Estimates, from a fitted model

For each compound: ML-estimated band gap energy [electron volts]; ML-estimated bulk modulus [GPa]; ML-estimated hardness [GPa]
LaKTe$_2$O$_8$: 3.48 77 4.32
Al$_{0.97}$In$_{0.03}$Se: 2.32 30.5 1.92
Mo$_{0.7}$Te$_{0.3}$O$_8$P$_2$: 2.73 37.4 6.0
Zn$_{0.01}$Mg$_{0.99}$F$_2$: 12.13 103 4.14
Bi$_{10}$Rb$_3$CsSe$_{17}$: 0.51 28.6 0.80
IrTiS$_6$: 1.04 54 4.14
PtMg$_2$N$_2$: 1.27 131 7.5
AgIn$_{0.78}$Zn$_{0.22}$Se$_2$ (I$\bar{4}$2d, No. 122): 1.30 47.2 1.40
AlCdNaO$_3$: 3.94 88 4.52
TaTiN$_3$: 1.30 237 14.2
K$_{0.98}$Cu$_{0.02}$GdS$_2$: 3.64 45.1 1.91
Ge$_{0.27}$Sn$_{0.73}$Bi$_2$Te$_4$: 0.19 34.6 0.61
EuNd$_2$O$_4$ (I$\bar{4}$3d, No. 220): 2.25 116 6.9
Sn$_{0.97}$Ba$_{0.03}$Te: 0.26 37.8 0.55
InAsP: 0.75 53 3.86
Y$_2$Te$_{2.9}$S$_{0.1}$: 1.02 45.1 2.17
AgTaP$_2$S$_6$: 1.58 26.5 1.78
AlNa$_3$As$_2$: 1.36 29.3 2.49
Eu$_{0.05}$Ga$_3$Rb$_{0.95}$: 0.65 34.7 2.70
Ga$_4$CdSb$_4$S: 0.82 58 3.57
Lu0.83VTm0.17O4: 3.70 143 7.3
Sb$_4$O$_3$: 1.62 49.6 2.69
CrDyS$_{2.1}$Se$_{0.9}$: 0.89 75 3.79
SmPTe (Pnma, No. 62): 0.67 68 3.83